# Approximate values from a learned model (not first-principles results)

* GaBa2O2N [C2/c]: ML-r2SCAN+D4 static dielectric constant ε0 23.4
* LaCuFeO6 [P1]: ML-r2SCAN+U and HSE06 static dielectric constant ε0 12.4
* CaBaNF [P-1]: ML-DFT-r2SCAN static dielectric constant ε0 19.2
* TlSbO3 [R-3]: ML-r2SCAN and r2SCAN+rVV10 static dielectric constant ε0 11.0
* barium pyrovanadate [P-1]: ML-r2SCANh static dielectric constant ε0 10.7
* CdCaCl4 [P4/mmm]: ML-r2SCAN+rVV10 static dielectric constant ε0 8.2
* Sn2YRbO6 [P2/m]: ML-r2SCAN0 static dielectric constant ε0 8.6
* V4NiCuO12 [C2]: ML-r2SCAN+U and HSE06 static dielectric constant ε0 9.3
* BaGeV2O8 [C2/m]: ML-r2SCAN0 static dielectric constant ε0 9.9
* ordered Mg0.5Hg0.25Zn0.25S [Pmn2_1]: ML-DFT-HSE06 static dielectric constant ε0 8.7
* SnBa3O5 [P4/ncc]: ML-r2SCAN+U and HSE06 static dielectric constant ε0 19.1
* ZnSiO3 [P21]: ML-r2SCAN and HSE06 static dielectric constant ε0 5.60
* WMn4SO10 [Cm]: ML-r2SCAN+U and HSE06 static dielectric constant ε0 11.7
* Ba2GeSe4 [P2_1/m]: ML-r2SCAN and r2SCAN+rVV10 static dielectric constant ε0 13.0
* Ti3V2Ca3N12 [P-1]: ML-r2SCAN+U and PBEsol+U static dielectric constant ε0 25.4
* Ga(OH)2Cl·2H2O [C2/c]: ML-r2SCAN and r2SCAN+rVV10 static dielectric constant ε0 5.25
* GaLa2SbO7 [Imma]: ML-DFT-r2SCAN static dielectric constant ε0 20.5
* CuCdAlS3 [C2221]: ML-PBEsol+U static dielectric constant ε0 8.9
* GeTe [Pnma]: ML-r2SCAN+rVV10 static dielectric constant ε0 26.2
* Ti4La4BaO15 [P-3c1]: ML-DFT-PBEsol static dielectric constant ε0 92
* AgLa2Ca2NaF24 [P2_1/c]: ML-r2SCAN+rVV10 and HSE06 static dielectric constant ε0 8.0
* ordered SrZr0.5Ti0.5SiO5 [P-1]: ML-DFT-r2SCAN static dielectric constant ε0 19.6
* Ra2NO6H3 [Pc]: ML-DFT-r2SCAN static dielectric constant ε0 9.4
* CaN4H16Ga2 [C2/m]: ML-r2SCAN and r2SCAN+rVV10 static dielectric constant ε0 5.53